About these data: all values are estimated by a machine-learned model of the named method and are neither calculated nor measured. Some random noise has been added.

Applied to the vacancy-Ag pair (V_{Ge}–Ag_{Ge}) in zinc-blende Si₀.₅Ge₀.₅ (ordered alloy phase), ML-estimated HSE06 gives the complex binding energy for neutral defects (isolated defects minus complex) as 1.9 eV.
If you need the pair binding energy for neutral pair from neutral constituents (isolated defects minus complex) for Ag on Ge's site next to interstitial Pd in zinc-blende SiGe (F-43m, an ordered alloy), ML-estimated HSE06 gives 1.34 eV.
Going by ML-estimated HSE06, the binding energy (neutral pair from neutral constituents, energy released on pairing) for the (Ga_Ge + Br_Si) complex in zinc-blende Si0.5Ge0.5 (ordered alloy) should be 1.7 eV.
ML-estimated HSE06 predicts the complex binding energy (positive means attraction) for neutral pair from neutral constituents for a substitutional Mg dopant complexed with a substitutional vanadium dopant in α-Ge to be 1.4 eV.
For the Sc-Li pair (Sc$_{\mathrm{Si}}$–Li$_{\mathrm{i}}$) in Si-I, the ML-estimated HSE06 binding energy for neutral defects (energy released on pairing) is 1.68 eV.
